Values estimated by a neural network.

With ML-r2SCAN+U, we obtain for Sr3Ge3Mo2O12 [Ia-3d] (remark: without LO-TO splitting) a maximum zone-center phonon frequency (no LO-TO splitting) of 793 cm⁻¹.

With ML-r2SCAN0, we obtain for KY3F10 [Fm-3m] (remark: without LO-TO splitting) a maximum zone-center phonon frequency (no LO-TO splitting) of 524 cm⁻¹.

With ML-r2SCAN+rVV10, we obtain for Ca5Cd5Ag2Cl24 [C2/m] (remark: without LO-TO splitting) a maximum zone-center phonon frequency (no LO-TO splitting) of 305 cm⁻¹.

With ML-DFT-r2SCAN, we obtain for LiCl [Fm-3m] (remark: without LO-TO splitting) a maximum zone-center phonon frequency (no LO-TO splitting) of 204 cm⁻¹.